Surrogate-model predictions

[ML-estimated HSE06] low quartz (SiO2), Li_i-N_i complex: reaction energy gain for Li_i(+1) + N_i(-1) → Li_i–N_i(0) = 1.95 eV
[surrogate HSE06] wurtzite AlN, nearest-neighbour configuration of a vacancy on the N sublattice and the Mn-on-Al substitution: binding energy of the -2 complex = 1.08 eV
[surrogate HSE06] tetragonal SrTiO3 (space group I4/mcm), nearest-neighbour configuration of Nb occupying one Ti site and Si at a site normally held by Ti: binding energy for all-neutral constituents = -0.09 eV
[ML-predicted HSE06] monoclinic HfO2 (space group P21/c), Fe on the Hf site next to Sn in place of one Hf atom: binding energy with the Fermi level at mid-gap = 0.01 eV
[ML-estimated HSE06] bulk hexagonal BN, substitutional B on the N site with the P-on-N substitution as its nearest neighbour: binding energy of the pair in charge state -1 = 0.55 eV
[ML-HSE06] alpha-Al2O3 (space group R-3c), Be in place of one Al atom beside As replacing an O atom: binding energy of the complex formed via As_O(-1) + Be_Al(-1) → As_O–Be_Al(-2) = -0.06 eV
[estimated HSE06] zinc-blende GaAs, vacancy on the arsenic site paired with interstitial potassium: energy released by the reaction v_As(+1) + K_i(+1) → v_As–K_i(+2) = 0.4 eV
[ML-estimated HSE06] β-Si3N4 (space group P63/m), Be_Si-Sn_Si pair: association energy for Be_Si(0) + Sn_Si(0) → Be_Si–Sn_Si(0) = 0.45 eV
[surrogate HSE06] zinc-blende GaP, complex of substitutional Re on the Ga sublattice and a Ta_Ga substitution: binding energy (positive if they attract) (between neutral defects) = 0.45 eV
[ML-predicted HSE06] 2H-WS2, complex of a beryllium substitutional on tungsten and vanadium at an interstitial site: E_bind for EF at the CBM (positive means attraction) = 2.28 eV
[ML-predicted HSE06] 2H-MoS2 (space group P63/mmc), B on Mo's site next to Ta on Mo's site: reaction energy gain for B_Mo(0) + Ta_Mo(-1) → B_Mo–Ta_Mo(-1) = 0.21 eV
[ML-estimated HSE06] wurtzite BeO, interstitial F beside Ta on the Be site: binding energy with pair and constituents neutral = 6.65 eV
[ML-predicted HSE06] silicon, complex of substitutional K on the Si sublattice and Se on the Si site: binding energy (positive if they attract) (between neutral defects) = 2.78 eV
[ML-estimated hybrid DFT (HSE06)] 4H-SiC (space group P63mc), Mg on Si's site next to interstitial vanadium (V, which isn't a vacancy): binding energy of the complex for Mg_Si[-1] + vanadium_i[+2] ⇌ (Mg_Si-vanadium_i)[+1] (energy released on pairing) = 3.02 eV
[ML-estimated HSE06] wurtzite GaN, Ca on Ga's site next to Te on N's site: pair binding energy (Ca_Ga(-1) + Te_N(+1) → Ca_Ga–Te_N(0)) = 0.59 eV
[estimated HSE06] cuprite (Cu2O), single O vacancy immediately neighbouring As on the Cu sublattice: fixed-charge binding energy for As_Cu(0) + v_O(0) → As_Cu–v_O(0) = 0.43 eV
[ML-HSE06] zinc-blende ZnS (space group F-43m), Br on S's site next to Ga on Zn's site: complex binding energy for total charge 0 = 1.03 eV
[surrogate HSE06] rutile TiO2 (space group P42/mnm), Al_Ti-F_i pair: binding energy with pair and constituents neutral = 0.75 eV
[surrogate HSE06] bixbyite In2O3, nearest-neighbour configuration of Ti at a site normally held by In and a single Ca atom replacing In: binding energy for E_F pinned at the conduction band's bottom = 0.57 eV
[ML-predicted HSE06] Hf0.5Zr0.5O2 in hafnia's polar orthorhombic form, with Hf and Zr in alternate (001) planes, Ca on the Hf site beside Be at a Zr site: binding energy (positive if they attract) (Be_Zr(+1) + Ca_Hf(0) → Be_Zr–Ca_Hf(+1)) = 1.68 eV
[ML-estimated HSE06] rutile SnO2, Hf on Sn's site next to Zr on Sn's site: binding energy, neutral complex from neutral partners = 0.13 eV
[surrogate HSE06] zircon, ZrSiO4, S on O's site next to W on Zr's site: binding energy at E_F = mid-gap = 0.47 eV
[surrogate HSE06] In0.5Ga0.5As, with In and Ga in alternate (001) planes (the real alloy is mostly random), barium substituting for gallium paired with silicon at a gallium site: binding energy for all-neutral constituents = 0.87 eV
[ML-HSE06] β-Ga2O3, Cu replacing a Ga atom paired with I replacing an O atom: binding energy of the neutral pair = 3.82 eV
[estimated HSE06] cubic diamond (C), Sn on C's site next to interstitial Li: binding energy (positive if they attract) (between neutral defects) = 1.37 eV
[ML-predicted HSE06] hafnon, HfSiO4, As_Hf-Be_Si complex: charge-neutral pair binding energy = 3.51 eV
[surrogate HSE06] 2H-WSe2 (space group P63/mmc), nearest-neighbour pair of an empty W lattice site and an interstitial C atom: energy lowering upon pairing, v_W(-2) + C_i(0) → v_W–C_i(-2) = 2.96 eV
[ML-estimated HSE06] monoclinic ZrO2, Sn replacing a Zr atom beside substitutional O on the Zr sublattice: binding energy for all-neutral constituents = 0.33 eV
[ML-estimated HSE06] cubic Sc2O3 (space group Ia-3), tellurium substituting for oxygen beside copper substituting for scandium: neutral binding energy = 2.69 eV
[ML-estimated HSE06] B4 ZnO, S_O-Mn_i complex: binding energy of the complex formed via S_O(0) + Mn_i(+2) → S_O–Mn_i(+2) = 0.08 eV
[estimated HSE06] fluorite CaF2, one Cu atom in an interstitial position in the first coordination shell of one Ta atom in place of a host Ca atom: binding energy for Ta_Ca(+1) + Cu_i(+1) → Ta_Ca–Cu_i(+2) = 0.25 eV
[surrogate HSE06] alpha-SnO (space group P4/nmm), As_O substitution paired with a N atom occupying an O site: binding energy (positive if they attract) (between neutral defects) = 0.57 eV